# Machine-learning estimates (not first-principles results)

ML-r²SCAN+rVV10 with HSE06 band edges run on P-3m1 BaMg2Bi2(0001) on R-3m Sb2Te3(0001) finished: valence band offset E_v(BaMg2Bi2) − E_v(Sb2Te3) = 0.9 eV
ML-r²SCAN+rVV10 with HSE06 band edges run on cubic barium stannate (100)/orthorhombic calcium stannate (001) interface finished: valence band offset E_v(BaSnO3) − E_v(CaSnO3) = 0.1 eV
ML-r²SCAN+rVV10 with HSE06 band edges run on tetragonal neodymium oxytelluride (103)/monoclinic AlWO4 (20-1) interface (remark: 4f levels left out) finished: valence band offset E_v(Nd2O2Te) − E_v(AlWO4) = 1.8 eV
ML-r²SCAN+rVV10 with HSE06 band edges run on cubic terbium nitride (100)/hexagonal lead iodide (0001) [4H polytype] interface (remark: 4f levels left out) finished: valence band offset E_v(TbN) − E_v(PbI2) = 2.4 eV
ML-r²SCAN+rVV10 with HSE06 band edges run on cubic cesium bromide (110)/cubic MgSe2 (100) interface finished: valence band offset E_v(CsBr) − E_v(MgSe2) = -1.2 eV
ML-r²SCAN+rVV10 with HSE06 band edges run on cubic cesium hydride (100)/orthorhombic ZnO2H2 (101) interface finished: valence band offset E_v(CsH) − E_v(ZnO2H2) = 2.5 eV
ML-r²SCAN+rVV10 with HSE06 band edges run on orthorhombic bismuth sulfide (100)/tetragonal magnesium hydride (101) interface finished: valence band offset E_v(Bi2S3) − E_v(MgH2) = 0.6 eV
ML-r²SCAN+rVV10 with HSE06 band edges run on cubic gallium phosphide (110)/tetragonal K2HgO2 (001) interface finished: valence band offset E_v(GaP) − E_v(K2HgO2) = -0.9 eV